{"compound": "melt-quenched amorphous 52SiO₂·48ZrO₂", "method": "ML-r²SCAN+rVV10", "remark": "a learned potential made the glass", "Young's modulus [GPa]": 86}
{"compound": "F-43m GaAs(100) on Fm-3m Cs2ZrCl6(110)", "method": "ML-r²SCAN+rVV10 with HSE06 band edges", "valence offset (film less substrate) [eV]": 3.98}
{"compound": "Li₈ZrO₆", "space_group": "R-3", "method": "ML-PBEsol+U", "remark": "without LO-TO splitting", "highest zone-center phonon [cm-1]": 676}
{"compound": "V6Te3OsPb2", "space_group": "P63/mmc", "method": "ML-r²SCAN", "bulk modulus [GPa]": 73}